Surrogate-model predictions for real and hypothetical materials (not simulated directly):

[ML-DFT-r2SCAN] Hf₂O₇Si₂(112) slab (#12): ionization energy = 4.7 eV
[ML-DFT-r2SCAN] zinc gallium selenide(100) slab (#82): ionization energy = 6.0 eV
[ML-DFT-r2SCAN] HfK₂O₇Ti₂(100) slab (#36): ionization energy = 4.0 eV
[ML-DFT-r2SCAN] Ag₂O₁₂Te₂ThZn₃(112) slab (#142): ionization energy = 5.4 eV